Surrogate-model predictions

We ran estimated r2SCAN on interstitial cobalt (Co_i) diffusion in SiC (P6_3mc) (4H, +2 charge state) and found that its migration barrier is 2.36 eV.
When interstitial tantalum (Ta_i) diffusion in CdTe (+4 charge state) is calculated with surrogate r2SCAN, the migration barrier is 1.39 eV.
When interstitial palladium (Pd_i) diffusion in AlLaO3 (R-3c) (rhombohedral, +1 charge state) is calculated with ML-HSE06, the migration barrier is 1.71 eV.
When interstitial tantalum (Ta_i) diffusion in ZrSiO4 (I4_1/amd) (zircon-type, +2 charge state) is calculated with ML-r2SCAN, the migration barrier is 0.46 eV.
We ran ML-r2SCAN on N migration by the vacancy mechanism in Ag (Fm-3m) (fcc, on Ag's site, paired with a vacancy of Ag) and found that its migration barrier is 0.62 eV.
We ran estimated r2SCAN on Cr migration by the interstitial mechanism in Si3N4 (P63/m) (β-phase, charge +3) and found that its migration barrier is 0.51 eV.
When W migration by the interstitial mechanism in YF3 (Pnma) (orthorhombic, charge +6) is calculated with ML-estimated HSE06, the migration barrier is 2.63 eV.
When interstitial silicon (Si_i) diffusion in C (Fd-3m) (diamond-cubic, +2 charge state) is calculated with surrogate r2SCAN, the migration barrier is 3.51 eV.